| Compound | Symmetry | Theory | Drude plasma energy ħΩ_p [eV] |
|---|---|---|---|
| Ca2PdGa12 | P4/nbm | ML-r2SCAN meta-GGA | 4.89 |
| Fe3CoMo intermetallic | C2/m, monoclinic | ML-r2SCAN meta-GGA | 3.61 |
| Sr2PrAlFe2Au3 | I-42m | ML-r2SCAN meta-GGA | 2.13 |
| NbCoNiPt intermetallic | P321, trigonal | ML-r2SCAN meta-GGA | 2.38 |
| Sr2AlPd2PtRhAu | Pm, monoclinic | ML-r2SCAN meta-GGA | 3.34 |
| Ni6GeSb | Pmm2, orthorhombic | ML-r2SCAN meta-GGA | 4.57 |
| FeCo2Ir2Rh2 | P4 | ML-r2SCAN meta-GGA | 3.99 |
| Mg2CaSn2 intermetallic | C2/m, monoclinic | ML-r2SCAN meta-GGA | 2.23 |
| yttrium carbide Y8C3 | Pmm2, orthorhombic | ML-r2SCAN meta-GGA | 1.39 |
| Sr8SnBi2SbPb2 | Cm, monoclinic | ML-r²SCAN+rVV10 | 1.19 |
| TmBe7Cu7SnPd22 | Cmcm, orthorhombic | ML-r2SCAN meta-GGA | 3.96 |
| Ca4PdAu intermetallic | C2/c, monoclinic | ML-r2SCAN meta-GGA | 2.99 |